Values estimated by a neural network for known or invented materials.

With ML-DFT-r2SCAN, we obtain for Zr3SiO8 (P-43m) an electron polaron stabilization energy of 272 meV.
Calculations on NdSbS3 (Pnma) with ML-r2SCAN+rVV10 and r2SCAN yield an electron polaron stabilization energy of 37 meV.